Estimates from a network trained on simulations for materials that may not exist (not calculations).

crystal; space group; functional; visible light transmission (VLT) through a 10 nm film [%]
HfTa5V6; Immm; ML-r²SCAN; 26
Hf4Mg3Zr5MnRh3; P4/mmm; ML-r²SCAN; 22
Al4Fe3SiRuRh; R-3m; ML-r²SCAN; 26
BaScPd2; P4/mmm; ML-r²SCAN; 37
Y6AgMg5; Cmmm; ML-r²SCAN; 31
UNiGa4; Pmma; ML-r²SCAN; 16
Zr2Ti2BiAs; I4mm; ML-r²SCAN; 27
La2VNi4Sn3; P-4m2; ML-r²SCAN; 31